Crystal & Space group & System & Theory & Remark & Result \\
\hline
Ca$_6$Hg$_{23}$ (331) & Fm$\bar{3}$m, cubic & - & ML-DFT (r2SCAN) & - & electron work function 3.7 eV \\
In3Re on amorphous ZrO2 & - & - & ML-DFT (r2SCAN) & a learned potential made the glass; this method failed a lab check & eWF 4.0 eV \\
RbH(100) [Fm$\bar{3}$m]/TmOI(001) [P4/nmm] heterointerface & - & - & ML-r2SCAN+rVV10 with HSE06 band edges & 4f levels left out & E$_v$(RbH) - E$_v$(TmOI) 2.3 eV \\
amorphous Ge4Te47S49 & - & - & ML-r2SCAN+rVV10 & a learned potential made the glass & modulus of elasticity in tension 16 GPa \\
Re(0001) contact to 1L-SnO & - & - & ML-r2SCAN+rVV10 & - & work per unit area to rigidly separate the interface 1.6 J/m2 \\
Sr$_2$CuTaO$_6$ & C2/m, monoclinic & - & ML-r2SCAN+U & - & formation energy from the elements -2.7 eV/atom \\
Td-MoTe$_2$ contact to 1L-GeS & - & - & ML-r2SCAN+rVV10 with HSE06 band edges & this method failed a lab check & Schottky barrier to the conduction band 1.6 eV \\
MgCaSn6 & R-3m & neutral Ca vacancy, Ca-rich & ML-DFT (r2SCAN) & - & formation energy E$_f$ 2.2 eV \\
Ag$_2$AlBSe$_4$ & I$\bar{4}$, tetragonal & Si$_{\mathrm{Al}}$ defect, in the growth regime where the defect forms most readily & ML-r2SCAN with HSE06 band edges & further charges may be stable & defect formation enthalpy with the Fermi energy at midgap 1.1 eV \\
Zr$_2$Zn$_2$C & R$\bar{3}$m, rhombohedral & - & ML-DFT (r2SCAN) & - & formation energy from the elements -0.5 eV/atom \\
Pd(100) [Fm$\bar{3}$m]/Bi$_2$GeO$_5$(100) [Cmc2$_1$] interface, fit 2 & - & - & ML-r2SCAN+rVV10 with HSE06 band edges & this method failed a lab check & Schottky barrier to the conduction band 1.0 eV \\
Na9Li3Mg8GeTe12 & Im-3 & (301) surface & ML-DFT (r2SCAN) & - & valence band maximum below the vacuum level 4.1 eV \\